I dissolved in Rh at 900 K was studied in ML-r²SCAN, where its Gibbs free energy of grain boundary segregation equals -1.3 eV.

Within ML-r²SCAN, Mo dissolved in Ni at 750 K is found to have a Gibbs free energy of grain boundary segregation of -0.3 eV.

Zn dissolved in Al at 500 K was studied in ML-r²SCAN, where its Gibbs free energy of grain boundary segregation equals -0.2 eV.

Within ML-r²SCAN, B dissolved in Au at 600 K is found to have a Gibbs free energy of grain boundary segregation of -0.2 eV.

Within ML-r²SCAN, Cl dissolved in Ta at 550 K is found to have a Gibbs free energy of grain boundary segregation of -1.9 eV.

Ti in Pt at 650 K was studied in ML-r²SCAN, where its Gibbs free energy of grain boundary segregation equals 0.0 eV.

Within ML-r²SCAN, Mo dissolved in Al at 400 K is found to have a Gibbs free energy of grain boundary segregation of -0.4 eV.

Within ML-r²SCAN, Cr dissolved in Ir at 650 K is found to have a Gibbs free energy of grain boundary segregation of -0.1 eV.

Within ML-r²SCAN, Sb in Mo at 600 K is found to have a Gibbs free energy of grain boundary segregation of -1.1 eV.

Within ML-r²SCAN, Hf dissolved in Cu at 650 K is found to have a Gibbs free energy of grain boundary segregation of -0.8 eV.

Within ML-r²SCAN, Ge dissolved in Cu at 500 K is found to have a Gibbs free energy of grain boundary segregation of -0.4 eV.

Within ML-r²SCAN, La dissolved in Al at 800 K is found to have a Gibbs free energy of grain boundary segregation of -1.8 eV.

Y in Mo at 650 K was studied in ML-r²SCAN, where its Gibbs free energy of grain boundary segregation equals -1.4 eV.

Within ML-r²SCAN, Zn dissolved in Ag at 400 K is found to have a Gibbs free energy of grain boundary segregation of -0.1 eV.

F dissolved in Cu at 500 K was studied in ML-r²SCAN, where its Gibbs free energy of grain boundary segregation equals -1.0 eV.

Within ML-r²SCAN, Hg dissolved in Ta at 500 K is found to have a Gibbs free energy of grain boundary segregation of -0.5 eV.

Pd dissolved in Ir at 800 K was studied in ML-r²SCAN, where its Gibbs free energy of grain boundary segregation equals -0.3 eV.

Zn dissolved in Pt at 500 K was studied in ML-r²SCAN, where its Gibbs free energy of grain boundary segregation equals 0.0 eV.

Na dissolved in Pd at 900 K was studied in ML-r²SCAN, where its Gibbs free energy of grain boundary segregation equals -0.2 eV.

the Cd impurity in HCP Co at T = 450 K was studied in ML-r²SCAN, where its Gibbs free energy of grain boundary segregation equals -0.6 eV.

Br dissolved in Au at 550 K was studied in ML-r²SCAN, where its Gibbs free energy of grain boundary segregation equals -0.6 eV.

Hg in W at 450 K was studied in ML-r²SCAN, where its Gibbs free energy of grain boundary segregation equals -1.8 eV.

Hf dissolved in Pt at 500 K was studied in ML-r²SCAN, where its Gibbs free energy of grain boundary segregation equals -0.1 eV.

Within ML-r²SCAN, Hg dissolved in Pt at 600 K is found to have a Gibbs free energy of grain boundary segregation of -0.3 eV.

Al in Pd at 500 K was studied in ML-r²SCAN, where its Gibbs free energy of grain boundary segregation equals -0.2 eV.

Within ML-r²SCAN, Pb dissolved in Pt at 400 K is found to have a Gibbs free energy of grain boundary segregation of -0.6 eV.

Within ML-r²SCAN, Pd dissolved in Al at 750 K is found to have a Gibbs free energy of grain boundary segregation of -0.4 eV.

Within ML-r²SCAN, Se in Ag at 450 K is found to have a Gibbs free energy of grain boundary segregation of -0.3 eV.

Nb dissolved in Au at 700 K was studied in ML-r²SCAN, where its Gibbs free energy of grain boundary segregation equals -0.2 eV.

Within ML-r²SCAN, N dissolved in Pt at 650 K is found to have a Gibbs free energy of grain boundary segregation of -0.4 eV.

Sn dissolved in Au at 550 K was studied in ML-r²SCAN, where its Gibbs free energy of grain boundary segregation equals -0.3 eV.

Within ML-r²SCAN, H dissolved in Ru at 900 K is found to have a Gibbs free energy of grain boundary segregation of -0.5 eV.